* amorphous SiO₂/HfO₂ stack with a layer of radium oxide: ML-r²SCAN (remark: a learned potential made the glass; this method failed a lab check; the HfO2 is largely crystalline) threshold shift -1.12 V